Predictions of a model fitted to DFT for known or invented materials (not simulated directly).

an ML model of a learned potential run on AlSiTiOx glass (Al:Si:Ti = 55:41:4) finished: ρ_mass = 2.6 g/cm^3
ML-HSE run on Sn₂InAs [R3m, rhombohedral] finished: predicted Eg = 0.0 eV
ML-r²SCAN run on KAgFe₂S₄ [Pc, monoclinic] finished: static εr = 12
ML-r²SCAN run on PtSn on GaAs(110) finished: interfacial energy = 0.8 J/m2